Estimated by a model fitted to DFT

compound & symmetry & case & theory & result \\
\hline
ZrSiO4 & I41/amd & Ta on Si's site next to interstitial C & ML-predicted DFT-HSE06 & pairing energy (Ta_Si⁰ + C_i⁻² → (Ta_Si-C_i)⁻², > 0 is attractive) 1.57 eV \\
zinc-blende GaAs & F-43m & F_As-Ba_Ga pair & ML-estimated DFT-HSE06 & pairing energy (Fermi level at the valence band maximum, > 0 is attractive) 1.62 eV \\
wurtzite ZnO & P6_3mc & Li_i-Zr_Zn pair & ML-DFT-HSE06 & pairing energy (neutral defects, > 0 is attractive) -0.95 eV \\
2H-MoS2 & P6_3/mmc & Zn_Mo-Ta_Mo pair & ML-estimated DFT-HSE06 & pairing energy (Ta_Mo⁻¹ + Zn_Mo⁻¹ → (Ta_Mo-Zn_Mo)⁻², > 0 is attractive) -0.28 eV \\
cubic Y2O3 & - & Ge_Y-Cl_O pair & estimated DFT-HSE06 & pairing energy (Cl_O⁻¹ + Ge_Y⁻³ → (Cl_O-Ge_Y)⁻⁴, > 0 is attractive) 1.46 eV \\
B3 AlAs & - & V_Al-Na_Al pair & ML-estimated DFT-HSE06 & pairing energy (Fermi level at the valence band maximum, > 0 is attractive) 1.37 eV \\
tetragonal rutile SnO2 & - & P_Sn-Al_Sn pair & ML-predicted DFT-HSE06 & pairing energy (Fermi level in the middle of the gap, > 0 is attractive) 0.55 eV \\
zinc-blende ZnTe & - & F_i-Ge_Zn pair & ML-estimated DFT-HSE06 & pairing energy (Fermi level at the conduction band minimum, > 0 is attractive) 0.18 eV \\
low quartz (SiO2) & - & K_i-F_i pair & ML-predicted DFT-HSE06 & pairing energy (neutral defects, > 0 is attractive) 6.95 eV \\
InGaZnO4 (indium gallium zinc oxide) & P2/m & Y_Zn-Li_Ga pair, chemically ordered alloy & surrogate DFT-HSE06 & pairing energy (Li_Ga⁻¹ + Y_Zn⁺¹ → (Li_Ga-Y_Zn)⁰, > 0 is attractive) 0.6 eV \\
monoclinic ZrO2 & P21/c & interstitial N next to interstitial O & ML-predicted DFT-HSE06 & pairing energy (N_i⁺¹ + O_i⁻² → (N_i-O_i)⁻¹, > 0 is attractive) 1.21 eV \\
Cu2O & Pn-3m & F on O's site next to interstitial Na & estimated DFT-HSE06 & pairing energy (Fermi level in the middle of the gap, > 0 is attractive) 0.79 eV \\